Tb2Zn4AlSi3 in P-4m2 was studied in ML-DFT-r2SCAN, where its compression modulus equals 96 GPa.

Within ML-r²SCAN+rVV10, ordered Hg0.4Mg0.6 in Immm is found to have a shear modulus of 21 GPa.

Within ML-r²SCAN+rVV10 with HSE06 band edges, face-centered cubic Ag (110)/rhombohedral NaInS2 (10-14) (remark: this method failed a lab check) is found to have an electron barrier height of 0.5 eV.

Within ML-r²SCAN+U, Ta4Ca5O15 in P-3c1 (at 300 kelvin) is found to have a lattice contribution to thermal conductivity in the isotopically pure limit of 3.1 W/(m K).

Co vacancy diffusion in Co7Nb in P-6m2 (path: the easiest) was studied in ML-r²SCAN on a learned potential's paths, where its diffusion energy barrier equals 0.9 eV.

Within ML-DFT-r2SCAN, NiHf2 in I4/mcm is found to have an electron-phonon resistivity at 300 K of 98 micro-ohm cm.

the HfSiS/single-layer MoSe2 junction was studied in ML-r²SCAN+rVV10, where its rigid work of separation equals 0.3 J m-2.

amorphous Al69Si24La7 oxynitride with 26% N was studied in ML-DFT-r2SCAN (remark: a learned potential made the glass), where its ε(0) equals 10.